Crystal; Space group; Case; Theory; Remark; Result
Ta4AlC3(0001)/ferroelectric orthorhombic ZrO2(110) interface, coincidence cell 2; -; -; ML-r2SCAN+rVV10 with HSE06 band edges; this method failed a lab check; electron barrier 1.17 eV
amorphous Hf53Zr27Si20 oxide; -; -; ML-r2SCAN+rVV10; a learned potential made the glass; formation energy -3.54 eV/atom
amorphous W69Al31 oxide; -; -; ML-r2SCAN+rVV10; a learned potential made the glass; formation energy -2.45 eV/atom
WMoO6; Amm2; interstitial H, in the growth that favours it most; ML-r2SCAN with HSE06 band edges; further charges may be stable; formation energy with Fermi level in mid gap -0.73 eV